Rough figures, taken from calculations and perturbed at random.

The approximate DFT-r2SCAN prediction for the upper bound on the migration barrier (in all three dimensions) of diffusion of interstitial Ag in wurtzite zinc(II) oxide (q = +1) is 0.14 eV.
Property: electron barrier from the first layer into the second; system: Ba0.5Sr0.5ZrO3/SrSnO3 on Ba0.5Sr0.5ZrO3(001) (remark: this method failed a lab check: barrier for electrons); approximate dielectric-dependent hybrid with spin–orbit coupling value: -1.9 eV.
Evaluating the binding energy (positive if they attract) (between neutral defects) for a N–Nb defect pair (N_S–Nb_W) in 2H-tungsten disulphide with approximate DFT-HSE06 gives about 0.52 eV.
For the binding energy (positive if they attract) (C_O(+4) + Ta_Hf(+1) → C_O–Ta_Hf(+5)) of a C–Ta defect pair (C_O–Ta_Hf) in m-hafnia (remark: the host may rearrange around C_O–Ta_Hf(+5); C_O–Ta_Hf(+5) may not be converged), approximate DFT-r2SCAN yields -1.22 eV.
The vacancy formation energy obtained with approximate DFT-r2SCAN for migration of the Ta_Ir–V_Ir pair in fcc iridium is 1.12 eV.
For a C–La defect pair (C_O–La_Al) in corundum (aluminum oxide), the transition level above valence band (0/-1) expected from approximate DFT-r2SCAN is 3.3 eV.
